* Mn2FeS3O8 (R-3m): ML-r2SCAN+U and HSE06 band center of the strongest IR absorption 845 cm-1
* SnZnAsSb (Cc): ML-r2SCAN+rVV10 and r2SCAN band center of the strongest IR absorption 215 cm-1
* CH$_{4}$N$_{3}$Cs (Pnma): ML-r2SCAN+rVV10 and r2SCAN band center of the strongest IR absorption 3247 cm-1
* KBeAlAs2 (I-4m2): ML-r2SCAN+rVV10 and r2SCAN band center of the strongest IR absorption 400 cm-1